Please note that all values here are machine-learned estimates of the indicated method's results, not actual calculations or measurements. Some random noise has been added.

Applied to Li_Zn–O_Se in ZnSe (zinc monoselenide), estimated hybrid DFT (HSE06) gives the pair binding energy for neutral defects (positive means attraction) as 0.9 eV.
Based on estimated r²SCAN+rVV10, the relaxed work of separation for Bi(0001)/B-terminated CuAl2-structured W2B(001) with Cl at an areal density of 9.7 nm^-2 between film and substrate (remark: this method has passed no lab check, and failed one on pairs that react) is estimated at 0.5 J m⁻².
Property: binding energy of the complex (neutral defects, positive = bound); system: As on O's site next to Na on Hf's site in monoclinic HfO2 (P21/c); estimated hybrid DFT (HSE06) value: 3.98 eV.
The estimated hybrid DFT (HSE06) prediction for the E_b (isolated defects minus complex) for neutral pair from neutral constituents of Ruᵢ–Nbᵢ in rhombohedral perovskite LaAlO₃ is about 1.3 eV.
What does estimated hybrid DFT (HSE06) give for the binding energy of the complex for neutral pair from neutral constituents (energy cost of separating the pair) of Mo on N's site next to P on N's site in Si2N2O (Cmc21)? about 0.59 eV.
Estimated DFT (r2SCAN) relaxed separation work (lower of the values for leaving the impurity on the film or on the substrate) for Ga(010) on B-type pentoxide-structured Nb2O5(111) with C at an areal density of 12.9 nm^-2 trapped beneath the film (remark: not checked against measurements): 0.4 J m⁻².
Question: For a Ni atom occupying a Si lattice site complexed with an Y atom occupying a Si lattice site (Ni_Si–Y_Si) in zinc-blende carborundum, what is the binding energy of the complex (neutral pair from neutral constituents, positive means attraction) in estimated hybrid DFT (HSE06)? Answer: 0.6 eV.
Method: estimated DFT (r2SCAN); property: interfacial dopant segregation energy; structure: an interstitial Nb atom at an interface site in the Y (hcp)/Si(111) stack (remark: an idealized interface); value: about -1.3 eV.
This section concerns the Li_i defect located at the Si(111)/ErAu (relaxed from COD 1510124) boundary (remark: an idealized interface), whose segregation energy per atom (most stable interface position minus a position inside the semiconductor) in estimated DFT (r2SCAN) is -0.7 eV.
The estimated r²SCAN+rVV10 relaxed work of separation (cost per unit area of detaching the film, with the impurity on the more favourable face) for the La(111)/Hf-terminated orthorhombic perovskite-structured SrHfO3(010) junction incorporating 11.3 B atoms per square nanometre (remark: this method failed a lab check: a work of adhesion's change between two substrates) is 0.76 J m⁻².
The segregation energy (energy change on moving the dopant from inside the semiconductor to its most stable interface site) for one Se atom in place of a host Si atom at the Sn/Si(110) interface (remark: an idealized interface), according to estimated DFT (r2SCAN), is -1.8 eV.
For the complex formed by a carbon-for-indium substitution and a palladium-for-indium substitution (C(In)–Pd(In)) in indium monophosphide, estimated hybrid DFT (HSE06) gives the pairing energy for neutral defects (positive means attraction) as 0.2 eV.
